{"compound": "Ga₂TlAl₂Na₇Te₉", "space_group": "C2/m", "system": "T = 300 K", "method": "ML-r²SCAN+rVV10", "isotopically pure lattice thermal conductivity [W m⁻¹ K⁻¹]": 0.39}
{"compound": "Ti₂NbKO₇", "space_group": "P4bm", "method": "ML-r2SCAN meta-GGA", "average LTC at 300 K excluding isotope scattering, from r2SCAN Boltzmann transport calculations [W m⁻¹ K⁻¹]": 2.35}
{"compound": "Mg₆CdSiHg₃As₈", "space_group": "Cm", "system": "T = 300 K", "method": "ML-r2SCAN meta-GGA", "isotopically pure lattice thermal conductivity [W m⁻¹ K⁻¹]": 0.82}
{"compound": "RbC3O3N7", "space_group": "P-1", "system": "at 300 K", "method": "ML-r2SCAN meta-GGA", "isotopically pure lattice thermal conductivity [W m⁻¹ K⁻¹]": 0.98}
{"compound": "SnAlScBeO₆", "space_group": "Pna2₁", "system": "temperature: 300", "method": "ML-r2SCAN meta-GGA", "average LTC at 300 K excluding isotope scattering, from r2SCAN Boltzmann transport calculations [W m⁻¹ K⁻¹]": 7.7}
{"compound": "C₁₄H₁₂N₄O₄", "space_group": "P-1", "method": "ML-r2SCAN meta-GGA", "average LTC at 300 K excluding isotope scattering, from r2SCAN Boltzmann transport calculations [W m⁻¹ K⁻¹]": 1.91}
{"compound": "Ga₂TiSr₃GeO₁₀", "space_group": "Pna2₁", "method": "ML-r2SCAN meta-GGA", "average LTC at 300 K excluding isotope scattering, from r2SCAN Boltzmann transport calculations [W m⁻¹ K⁻¹]": 1.74}
{"compound": "Cu2SnO4", "space_group": "P4122", "system": "temperature: 300", "method": "ML-r2SCAN meta-GGA", "average LTC at 300 K excluding isotope scattering, from r2SCAN Boltzmann transport calculations [W m⁻¹ K⁻¹]": 10.6}
{"compound": "RbIO4", "space_group": "I41/a", "system": "at 300 K", "method": "ML-r2SCAN meta-GGA", "isotopically pure lattice thermal conductivity [W m⁻¹ K⁻¹]": 0.95}
{"compound": "Dy3CuGeSe7", "space_group": "P63", "system": "temperature: 300", "method": "ML-r2SCAN meta-GGA", "average LTC at 300 K excluding isotope scattering, from r2SCAN Boltzmann transport calculations [W m⁻¹ K⁻¹]": 1.06}
{"compound": "SnO2(N2O4)", "space_group": "P21/c", "system": "at 300 K", "method": "ML-r2SCAN meta-GGA", "isotopically pure lattice thermal conductivity [W m⁻¹ K⁻¹]": 1.42}
{"compound": "Zn₂In₄Ge₅W₂N₁₆", "space_group": "P-1", "system": "T = 300 K", "method": "ML-r2SCAN meta-GGA", "isotopically pure lattice thermal conductivity [W m⁻¹ K⁻¹]": 15.7}
{"compound": "Ga₂Li₂Se₃S", "space_group": "C2", "system": "T = 300 K", "method": "ML-r2SCAN meta-GGA", "isotopically pure lattice thermal conductivity [W m⁻¹ K⁻¹]": 8.7}
{"compound": "PdNaIO₆", "space_group": "P312", "system": "T = 300 K", "method": "ML-r2SCAN meta-GGA", "isotopically pure lattice thermal conductivity [W m⁻¹ K⁻¹]": 11.2}
{"compound": "PaInO₄", "space_group": "P-31m", "system": "T = 300 K", "method": "ML-r2SCAN meta-GGA", "isotopically pure lattice thermal conductivity [W m⁻¹ K⁻¹]": 8.0}
{"compound": "C₁₀H₁₀BaO₈S₂", "space_group": "C2/c", "system": "T = 300 K", "method": "ML-r²SCAN+U", "isotopically pure lattice thermal conductivity [W m⁻¹ K⁻¹]": 1.26}
{"compound": "WSc₆O₁₂", "space_group": "Pmmn", "system": "T = 300 K", "method": "ML-r2SCAN meta-GGA", "isotopically pure lattice thermal conductivity [W m⁻¹ K⁻¹]": 5.5}
{"compound": "GaAl₃Sr₄I₄O₂₄", "space_group": "P-31c", "system": "T = 300 K", "method": "ML-r2SCAN meta-GGA", "isotopically pure lattice thermal conductivity [W m⁻¹ K⁻¹]": 4.9}
{"compound": "Nd₉Si₆I₂BrO₂₄", "space_group": "P-1", "system": "T = 300 K", "method": "ML-r2SCAN meta-GGA", "isotopically pure lattice thermal conductivity [W m⁻¹ K⁻¹]": 1.26}
{"compound": "Sc₅MnBi₃O₁₄", "space_group": "P321", "system": "T = 300 K", "method": "ML-r²SCAN+U", "isotopically pure lattice thermal conductivity [W m⁻¹ K⁻¹]": 2.13}
{"compound": "BaGa2GeS6", "space_group": "P1", "system": "at 300 K", "method": "ML-r²SCAN+rVV10", "isotopically pure lattice thermal conductivity [W m⁻¹ K⁻¹]": 1.00}
{"compound": "Dy₂SrO₄", "space_group": "Pnma", "method": "ML-r2SCAN meta-GGA", "average LTC at 300 K excluding isotope scattering, from r2SCAN Boltzmann transport calculations [W m⁻¹ K⁻¹]": 4.3}
{"compound": "Ga₄RaO₇", "space_group": "Pnma", "method": "ML-r2SCAN meta-GGA", "average LTC at 300 K excluding isotope scattering, from r2SCAN Boltzmann transport calculations [W m⁻¹ K⁻¹]": 1.28}
{"compound": "Zn3Al2S6", "space_group": "C2", "system": "temperature: 300", "method": "ML-r2SCAN meta-GGA", "average LTC at 300 K excluding isotope scattering, from r2SCAN Boltzmann transport calculations [W m⁻¹ K⁻¹]": 11.7}
{"compound": "InAl3P4", "space_group": "Cmc21", "method": "ML-r2SCAN meta-GGA", "average LTC at 300 K excluding isotope scattering, from r2SCAN Boltzmann transport calculations [W m⁻¹ K⁻¹]": 30.1}
{"compound": "Y4Mn2Cd3Te8S3", "space_group": "P-1", "method": "ML-r2SCAN meta-GGA", "average LTC at 300 K excluding isotope scattering, from r2SCAN Boltzmann transport calculations [W m⁻¹ K⁻¹]": 0.93}
{"compound": "RhAuS₂", "space_group": "R3m", "system": "T = 300 K", "method": "ML-r2SCAN meta-GGA", "isotopically pure lattice thermal conductivity [W m⁻¹ K⁻¹]": 16.6}
{"compound": "Al₅SbSi₂Te₄", "space_group": "C2/m", "system": "T = 300 K", "method": "ML-r²SCAN+rVV10", "isotopically pure lattice thermal conductivity [W m⁻¹ K⁻¹]": 9.6}
{"compound": "ZnCaSi₂As₄", "space_group": "I-4", "method": "ML-r2SCAN meta-GGA", "average LTC at 300 K excluding isotope scattering, from r2SCAN Boltzmann transport calculations [W m⁻¹ K⁻¹]": 1.67}
{"compound": "LaGeTaO₆", "space_group": "P312", "method": "ML-r2SCAN meta-GGA", "average LTC at 300 K excluding isotope scattering, from r2SCAN Boltzmann transport calculations [W m⁻¹ K⁻¹]": 4.5}
{"compound": "AuAgO₄", "space_group": "C2", "system": "T = 300 K", "method": "ML-r2SCAN meta-GGA", "isotopically pure lattice thermal conductivity [W m⁻¹ K⁻¹]": 11.7}
{"compound": "In₂PtGeS₅", "space_group": "C2/m", "system": "T = 300 K", "method": "ML-r2SCAN meta-GGA", "isotopically pure lattice thermal conductivity [W m⁻¹ K⁻¹]": 2.85}